A fitted model's guesses for materials that may not exist (not calculations)

compound & symmetry & functional & remark & predicted band gap including spin-orbit coupling [eV] \\
\hline
CsCaSiTe$_{3}$ & No. 162 & ML-hybrid DFT (HSE06) & - & 2.29 \\
potassium thallium dysprosium chloride (KTl$_{2}$DyCl$_{6}$) & No. 148 & ML-r2SCAN+rVV10 & 4f levels left out & 4.42 \\
Li$_{6}$SbS$_{5}$I & No. 9 & ML-hybrid DFT (HSE06) & - & 2.90 \\
K$_{3}$LiCu$_{2}$BiPt$_{2}$O$_{12}$ & No. 2 & ML-DFT (r2SCAN) & - & 0.02 \\
BaAl2AgBi3Pd14 & I4/m & ML-DFT (r2SCAN) & - & 0.00 \\
Ca3Cd7(SH)10Cl10 & P3m1 & ML-HSE06+D3 & - & 3.19 \\
Ti$_{3}$Mn$_{2}$SiO$_{12}$ & No. 167 & ML-DFT (r2SCAN) & - & 1.76 \\
Zr4AuC2As & P-6m2 & ML-DFT (r2SCAN) & - & 0.00 \\
Ba$_{2}$Mn$_{5}$Ga$_{6}$Pt$_{4}$ intermetallic & No. 227 & ML-DFT (r2SCAN) & - & 0.00 \\
Sr$_{2}$Ir$_{3}$PdNb$_{4}$ intermetallic & No. 115 & ML-DFT (r2SCAN) & - & 0.00 \\
rhodium telluride (RhTe$_{2}$) & No. 5 & ML-r2SCAN+rVV10 & - & 0.00 \\
GaHBrCl & No. 2 & ML-r2SCAN+rVV10 & - & 4.24 \\